Estimates from a network trained on simulations for materials that may not exist (not simulated directly):

According to ML-DFT (r2SCAN), rhombohedral Mg6Fe2Ti3Sc (11-26) (No. 160) has a surface energy σ of 1.18 J/m². At the ML-r2SCAN+rVV10 level, tetragonal CdLiRbTe2 (100) (No. 119) shows a surface energy σ of 0.40 J/m². According to ML-DFT (r2SCAN), the (311) surface of ZnFe8Hg3O16 (Fd-3m) has a surface energy σ of 1.14 J/m². At the ML-DFT (r2SCAN) level, tetragonal Ta2Sc3N5Se2 (103) (No. 139) shows a surface energy σ of 1.09 J/m².